Estimates from a network trained on simulations for real and hypothetical materials (not first-principles results)

Task: estimate the ML-r2SCAN+rVV10 with HSE06 band edges result for a TaS2 contact to monolayer MoSi2N4 (remark: this method failed a lab check).
Answer: n-type Schottky barrier 1.99 eV

Q: What does ML-r2SCAN+rVV10 with HSE06 band edges give for an Al (100) contact to monolayer phosphorene (remark: this method failed a lab check)?
A: The n-type Schottky barrier is 0.45 eV.

Q: What does ML-r2SCAN+rVV10 with HSE06 band edges give for a Fe (110) contact to monolayer SnS2 (remark: this method failed a lab check)?
A: The n-type Schottky barrier is 0.78 eV.

Task: estimate the ML-r2SCAN+rVV10 with HSE06 band edges result for a PtTe contact to monolayer MoS2 (remark: this method failed a lab check).
Answer: n-type Schottky barrier 0.74 eV

Task: estimate the ML-r2SCAN+rVV10 with HSE06 band edges result for monolayer α-In2Se3 (tetrahedral In down) on VN(100) (remark: this method failed a lab check).
Answer: n-type Schottky barrier 0.04 eV

Q: What does ML-r2SCAN+rVV10 with HSE06 band edges give for monolayer WS2 on RhTe2 (remark: this method failed a lab check)?
A: The n-type Schottky barrier is 1.12 eV.

Q: What does ML-r2SCAN+rVV10 with HSE06 band edges give for an Y (10-10) contact to monolayer GaTe (remark: this method failed a lab check)?
A: The n-type Schottky barrier is 1.23 eV.

Q: What does ML-r2SCAN+rVV10 with HSE06 band edges give for a NiAl (110) contact to monolayer PtTe2 (remark: this method failed a lab check)?
A: The n-type Schottky barrier is 0.86 eV.

Task: estimate the ML-r2SCAN+rVV10 with HSE06 band edges result for a Cr (100) contact to monolayer SnO (remark: this method failed a lab check).
Answer: n-type Schottky barrier 1.98 eV

Task: estimate the ML-r2SCAN+rVV10 with HSE06 band edges result for a Bi (01-12) contact to monolayer PdS2 (remark: this method failed a lab check).
Answer: n-type Schottky barrier 0.46 eV

Q: What does ML-r2SCAN+rVV10 with HSE06 band edges give for a Ti3C2Cl2 contact to monolayer WSSe (Se side down) (remark: this method failed a lab check)?
A: The n-type Schottky barrier is 1.35 eV.

Q: What does ML-r2SCAN+rVV10 with HSE06 band edges give for an IrO2 (110) contact to monolayer HfS2 (remark: this method failed a lab check)?
A: The n-type Schottky barrier is 0.98 eV.

Q: What does ML-r2SCAN+rVV10 with HSE06 band edges give for a Ni (110) contact to monolayer HfS2 (remark: this method failed a lab check)?
A: The n-type Schottky barrier is 0.42 eV.

Q: What does ML-r2SCAN+rVV10 with HSE06 band edges give for monolayer GaS on Ta2Se (remark: this method failed a lab check)?
A: The n-type Schottky barrier is 0.37 eV.

Task: estimate the ML-r2SCAN+rVV10 with HSE06 band edges result for monolayer SnS2 on Ti2CCl2 (remark: this method failed a lab check).
Answer: n-type Schottky barrier 0.25 eV

Task: estimate the ML-r2SCAN+rVV10 with HSE06 band edges result for monolayer WSi2N4 on Sc(10-10) (remark: this method failed a lab check).
Answer: n-type Schottky barrier 0.10 eV